# A fitted model's guesses for possibly hypothetical materials

Q: What does ML-r²SCAN+rVV10 give for RbSbTeS2 (R3m, #160) (temperature: 300)?
A: The mean lattice thermal conductivity with one isotope of each element at 300 K by the Boltzmann equation in r2SCAN is 0.7 W/(m K).

Q: What does ML-r2SCAN give for CoZnBa2O4 (Pmma, #51) (for T = 300 K)?
A: The isotopically pure lattice thermal conductivity is 2.9 W/(m K).

Task: estimate the ML-r2SCAN result for Mn3ZnO4 (Pmn21).
Answer: mean lattice thermal conductivity with one isotope of each element at 300 K by the Boltzmann equation in r2SCAN 16 W/(m K)

Task: estimate the ML-r2SCAN result for Ba2ZnAs2 (Ibam).
Answer: mean lattice thermal conductivity with one isotope of each element at 300 K by the Boltzmann equation in r2SCAN 1.6 W/(m K)

Q: What does ML-r2SCAN give for Li7PS2 (R-3, #148) (for T = 300 K)?
A: The isotopically pure lattice thermal conductivity is 2.8 W/(m K).

Q: What does ML-r2SCAN give for Sr3Ga4O9 (Cmm2)?
A: The mean lattice thermal conductivity with one isotope of each element at 300 K by the Boltzmann equation in r2SCAN is 1.7 W/(m K).

Q: What does ML-r²SCAN+rVV10 give for Al6Mg6Te10Se5 (P1, #1)?
A: The mean lattice thermal conductivity with one isotope of each element at 300 K by the Boltzmann equation in r2SCAN is 4 W/(m K).

Task: estimate the ML-r2SCAN result for Cu2SrGeS4 (I-42m, #121).
Answer: mean lattice thermal conductivity with one isotope of each element at 300 K by the Boltzmann equation in r2SCAN 1.5 W/(m K)

Q: What does ML-r2SCAN give for potassium metaantimonate (Pn-3, #201) (for T = 300 K)?
A: The isotopically pure lattice thermal conductivity is 4 W/(m K).

Q: What does ML-r2SCAN give for InZnKCl4 (P2_1/m, #11)?
A: The mean lattice thermal conductivity with one isotope of each element at 300 K by the Boltzmann equation in r2SCAN is 0.4 W/(m K).

Task: estimate the ML-r2SCAN result for W7PaInCa23O48 (P-1, #2) (for T = 300 K).
Answer: isotopically pure lattice thermal conductivity 2.7 W/(m K)

Q: What does ML-r²SCAN+U give for Ni4MgAs2O9 (I4mm, #107) (for T = 300 K)?
A: The isotopically pure lattice thermal conductivity is 8 W/(m K).

Q: What does ML-r2SCAN give for C2H7NO2S (P2_1/c, #14) (for T = 300 K)?
A: The isotopically pure lattice thermal conductivity is 1.7 W/(m K).

Task: estimate the ML-r2SCAN result for TaAlKO3F3 (Ima2, #46) (for T = 300 K).
Answer: isotopically pure lattice thermal conductivity 1.9 W/(m K)

Task: estimate the ML-r2SCAN result for barium aluminosilicate (P2, #3) (temperature: 300).
Answer: mean lattice thermal conductivity with one isotope of each element at 300 K by the Boltzmann equation in r2SCAN 2.8 W/(m K)

Q: What does ML-r²SCAN+rVV10 give for cadmium gallium telluride (I-4, #82) (temperature: 300)?
A: The mean lattice thermal conductivity with one isotope of each element at 300 K by the Boltzmann equation in r2SCAN is 4 W/(m K).

Task: estimate the ML-r²SCAN+U result for MnGdGe2O7 (Cmme, #67) (for T = 300 K).
Answer: isotopically pure lattice thermal conductivity 7 W/(m K)

Q: What does ML-r²SCAN+rVV10 give for Cd2NiSnAs5P3Se (P21/m) (temperature: 300)?
A: The mean lattice thermal conductivity with one isotope of each element at 300 K by the Boltzmann equation in r2SCAN is 2.6 W/(m K).

Task: estimate the ML-r²SCAN+U+rVV10 result for Ga2Sr3O5Br2 (I4/mmm, #139) (for T = 300 K).
Answer: isotopically pure lattice thermal conductivity 4 W/(m K)

Task: estimate the ML-r²SCAN+rVV10 result for Ir2Bi3Cu2Y3S13 (P-42m, #111) (for T = 300 K).
Answer: isotopically pure lattice thermal conductivity 1.1 W/(m K)

Task: estimate the ML-r2SCAN result for PaDyO4 (I4_1/amd, #141) (temperature: 300).
Answer: mean lattice thermal conductivity with one isotope of each element at 300 K by the Boltzmann equation in r2SCAN 9 W/(m K)

Q: What does ML-r2SCAN give for SrLiAsO4 (P6_3, #173)?
A: The mean lattice thermal conductivity with one isotope of each element at 300 K by the Boltzmann equation in r2SCAN is 1.7 W/(m K).

Task: estimate the ML-r²SCAN+U result for Na5PuO6 (C2/m) (at 300 K).
Answer: isotopically pure lattice thermal conductivity 2.5 W/(m K)

Q: What does ML-r2SCAN give for BeCaPF (R-3m, #166) (for T = 300 K)?
A: The isotopically pure lattice thermal conductivity is 11 W/(m K).